Approximate values from a learned model for known or invented materials

Ba4Si3O10 in I4/mmm by ML-DFT-r2SCAN => hole-polaron binding energy Eb 327 meV
Cs2SnTe4 in Pnma by ML-DFT-r2SCAN => hole-polaron binding energy Eb 17 meV
Li4P2O6 in P-3m1 by ML-DFT-r2SCAN => hole-polaron binding energy Eb 359 meV
PdP6Br2 in P-1 by ML-r2SCAN+rVV10 and r2SCAN => hole-polaron binding energy Eb 9 meV
Rb2AlGa2F11 in C2/m by ML-DFT-r2SCAN => hole-polaron binding energy Eb 493 meV
SrYCuS3 in Cmcm by ML-DFT-r2SCAN => hole-polaron binding energy Eb 69 meV
TeGe2Se2S4 in P3m1 by ML-r2SCAN+rVV10 and r2SCAN => hole-polaron binding energy Eb 30 meV
CaO3 in Aea2 by ML-r2SCAN+rVV10 and r2SCAN => hole-polaron binding energy Eb 236 meV
Si9SnS18 in P-1 by ML-r2SCAN+rVV10 and r2SCAN => hole-polaron binding energy Eb 92 meV
strontium orthogermanate in Fddd by ML-DFT-r2SCAN => hole-polaron binding energy Eb 296 meV
AgSbS in Pnma by ML-DFT-r2SCAN => hole-polaron binding energy Eb 7 meV
CaLa2Se4 in Pnma by ML-r2SCAN+rVV10 and r2SCAN => hole-polaron binding energy Eb 60 meV
Sr7Ca14GePb2O24 in P21/c by ML-DFT-r2SCAN => hole-polaron binding energy Eb 234 meV
Ni3WN4 in Pmn21 by ML-DFT-r2SCAN => hole-polaron binding energy Eb 27 meV
Sr12In3GaP12 in P-1 by ML-DFT-r2SCAN => hole-polaron binding energy Eb 41 meV
InGa3S4 in Cmc21 by ML-DFT-r2SCAN => hole-polaron binding energy Eb 39 meV